Estimated by a model fitted to DFT

hexagonal ScB2(0001) on top of tetragonal AlInAs2(112) [zincblende (110)] was studied in estimated r2SCAN+rVV10 (remark: this method failed a lab check: work of separation), where its work of separation equals 2.32 J/m2.